Rough figures, taken from calculations and perturbed at random

Crystal	Space group	System	Method	Remark	Result
α-Al2O3	R-3c	C on O's site next to N on O's site	approximate DFT-HSE06	-	binding energy (positive if they attract) (C_O(-2) + N_O(-1) → C_O–N_O(-3)) -0.42 eV
zinc telluride	-	V<sub>Te</sub>–N<sub>Te</sub> complex	approximate DFT-HSE06	N_Te–v_Te can rearrange into a lower defect; v_Te can rearrange into a lower defect	binding energy (positive if they attract) (N_Te(-1) + v_Te(+2) → N_Te–v_Te(+1)) 1.13 eV
4H-silicon carbide	-	Mg<sub>Si</sub>–B<sub>Si</sub> complex	approximate DFT-HSE06	B_Si–Mg_Si can rearrange into a lower defect	binding energy (positive if they attract) (between neutral defects) 0.41 eV
HZO	No. 7	H<sub>i</sub>–V<sub>Zr</sub> complex, an ordered alloy	approximate DFT-HSE06	v_Zr–H_i(-5) may not be converged	transition level above valence band (-3/-5) 5.67 eV